To the reader: each result here is what a machine-learned model estimates the named functional would give, not a calculation or measurement. Some random noise has been added.

The entry for a complex of an arsenic-on-oxygen substitution and a silver interstitial defect in hafnon (HfSiO4) records the ML-HSE pair binding energy for neutral defects (positive = bound) as about 4.79 eV.
For a vacancy–Sb defect pair (V_F–Sb_F) in cubic calcium difluoride, the association energy (neutral defects, isolated defects minus complex) at the ML-HSE level of theory is 3.62 eV.
[ML-HSE] The binding energy (neutral pair relative to its separate neutral parts, positive if bound) for a pair of adjacent defects in WSe2 monolayer comprising the Zr adatom and a single Na adatom is about 2.40 eV.
System: Al on Ga's site next to interstitial Pd in zinc-blende GaSb (F-43m); functional: ML-HSE; binding energy of the complex for neutral pair from neutral constituents (energy released on pairing): about 0.64 eV.
Method: ML-HSE; property: binding energy Eb (neutral defects, energy cost of separating the pair); structure: La on Ca's site next to interstitial B in CaF2 (Fm-3m); value: 1.3 eV.
Density functional theory with ML-HSE puts the complex binding energy (neutral defects, positive = bound) for a vacancy of As next to Mn on Ga's site in CuAu-I ordered InGaAs2 (P-4m2, an ordered alloy) at 0.25 eV.
ML-HSE puts the binding energy (positive if they attract) (between neutral defects) for interstitial Cl next to interstitial W in cubic BAs (F-43m) at 0.91 eV.
Next is Pd on Zn's site next to vanadium on Zn's site in ZnTe (F-43m), where ML-HSE puts the E_b for neutral pair from neutral constituents (positive if bound) at about 1.5 eV.
ML-HSE | vanadium on Ge's site next to interstitial C in rutile GeO2 (P42/mnm) | binding energy (positive if they attract) (between neutral defects) | 1.6 eV
In ML-HSE, the binding energy for neutral pair from neutral constituents (positive if bound) associated with a Bi–Li defect pair (Bi_C–Liᵢ) in 4H-CSi (No. 186) is 0.3 eV.
The pairing energy (neutral defects, positive if bound) that ML-HSE assigns to a defect pair of Be replacing Al and the H interstitial in rhombohedral LaAlO3 is 5.0 eV.
Checked the ML-HSE association energy (neutral pair from neutral constituents, energy released on pairing) for interstitial B next to interstitial Mo in Cu2O (Pn-3m) and got about 2.4 eV.
Result for v(O)-Mn(Al) in theta-alumina, ML-HSE level, binding energy (positive if they attract) (between neutral defects): 0.4 eV.
Property: binding energy (positive if they attract) (between neutral defects); system: the molybdenum-copper pair (Mo_{Si}–Cu_{i}) in hafnon (HfSiO4); ML-HSE value: 4.5 eV.
